Machine-learning estimates, not calculations

Crystal; Symmetry; Case; Theory; Remark; Result
2H-WSe2; P63/mmc; Cl on Se's site next to Hf on W's site; estimated HSE06 hybrid DFT; shallow levels aren't counted; transition level above valence band (0/-1) 0.18 eV
magnesia; -; B substituting for Mg paired with Re substituting for Mg; surrogate HSE06 hybrid DFT; shallow levels aren't counted; transition level above valence band (+1/0) 4.82 eV